These calculated values have been blurred a little, so none is exact

- HfO2 in Pca21, F on O's site next to Si on Hf's site: approximate HSE06 (remark: some electrons of F_O–Si_Hf(-2) may be the host's own) transition level below conduction band (-1/-2) 0.22 eV